Estimates, from a fitted model

For each compound: ML-estimated incompressibility [gigapascals]; ML-estimated total thermal conductivity [W m⁻¹ K⁻¹]; ML-estimated enthalpy of formation from the elements [eV/atom]; ML-estimated rigidity modulus [gigapascals]; ML-estimated Debye temperature [K]
LiTlSiO4 = 90 3.24 -2.17 40 375
InBNb = 150 34.0 -0.41 90 397
Cr(BrO3)3 = 19 1.77 -0.33 12 223
rhombohedral Zn0.96Cu0.009Hg0.021Pb0.01CO3 (space group R-3c, rhombohedral) = 130 3.10 -1.66 50 505
Zr-La compound ZrLa2 = 37 8.8 -0.04 18 174
Zr3Si0.92Ge0.08C2 = 170 25.9 -1.00 120 588
Sn0.3Si0.7O2 = 90 8.3 -2.76 63 570
rubidium magnesium rhodium oxide (RbMgRhO3) = 67 2.69 -1.80 33 323
Ba(FeSi)2 (space group P-3m1) = 70 3.86 -0.36 48 353
tetragonal rhenium antimonide (ReSb2) (space group P4/nmm, tetragonal) = 120 12.8 0.05 65 276
orthorhombic Ni-Ru compound Ni7Ru3 (space group Pbca, orthorhombic) = 230 46.9 0.04 100 461
Zn2GeH2S5 = 39 2.42 -0.64 19 298
BaSb2Pt2 = 90 14.2 -0.85 26 182
Al2.01GeO4.43F1.2H0.8 = 130 5.3 -2.82 80 685
LiSc0.99Cr0.01SiO4 = 130 5.1 -3.33 71 710
yttrium phosphide (YP4) = 70 4.77 -0.74 41 409